At the ML-r2SCAN level, Cu5Sc3 (space group P4/mmm) shows an elastic modulus (E) of 113 GPa.
According to ML-r²SCAN+U, Ra3HoTe4(PO4)8 (space group C2) has an elastic modulus (E) of 62 GPa.
According to ML-r2SCAN, Dy3Ti2O4N3 (space group I-4m2) has an elastic modulus (E) of 286 GPa.
According to ML-r2SCAN, yttrium platinum antimonide (space group P63mc) has an elastic modulus (E) of 116 GPa.